β-Al0.75In0.5Ga0.75O3/β-AlGaO3 heterostructure, pseudomorphic on β-Al1.5In0.5O3(−201) by an ML model of a dielectric-dependent hybrid + spin-orbit coupling (remark: this method failed a lab check) => valence band offset (β-Al0.75In0.5Ga0.75O3 relative to β-AlGaO3) 0.47 eV
OsIrB2 (P-6m2, no. 187) by ML-DFT (r2SCAN) => formation enthalpy -0.18 eV/atom
monolayer SnS2 on Zn(10-10) by ML-r2SCAN+rVV10 => work per unit area to rigidly separate the interface 0.54 J/m²
calcium zirconium oxide (CaZrO3) (I4/mcm, no. 140), Ca monovacancy, in the growth that favours it most by ML-r2SCAN with HSE06 band edges (remark: further charges may be stable) => defect formation enthalpy with the Fermi energy at midgap 0.08 eV
NiP contact to diamond (111) by ML-r2SCAN with HSE06 band edges (remark: this method failed a lab check) => electron Schottky barrier 4.34 eV
Al0.625Ga0.375As0.875Sb0.125/In0.5Ga0.5As0.125P0.875 on GaAs(001) by ML-HSE06 + spin-orbit coupling (remark: this method failed a lab check) => conduction band offset (In0.5Ga0.5As0.125P0.875 relative to Al0.625Ga0.375As0.875Sb0.125) -0.18 eV
MgIn2SnP4 (Imm2, no. 44) by ML-hybrid DFT (HSE06) => estimated band gap 1.64 eV
Na3(ClO4)(O2) (P-42m, no. 111), Cl monovacancy, in the growth that favours it most by ML-r2SCAN with HSE06 band edges (remark: further charges may be stable) => defect formation enthalpy with the Fermi energy at midgap 3.15 eV
non-crystalline silver-germanium-arsenic-sulfur (9 at.% Ag, 14 at.% Ge, 8 at.% As and 69 at.% S) by ML-r2SCAN with HSE06's shift (remark: a learned potential made the glass; this method failed a lab check) => estimated Tauc gap 1.93 eV
Cs5PtBr4 (I4/mmm, no. 139) by ML-r2SCAN+rVV10 => estimated band gap 0.20 eV
Si0.46875Ge0.53125/Si0.65625Ge0.25Sn0.09375 on Si(001) by ML-HSE06 + spin-orbit coupling (remark: this method failed a lab check) => valence band offset (Si0.46875Ge0.53125 relative to Si0.65625Ge0.25Sn0.09375) -0.05 eV
ScPt3 contact to AlAs (001) by ML-r2SCAN with HSE06 band edges (remark: this method failed a lab check) => electron Schottky barrier 0.80 eV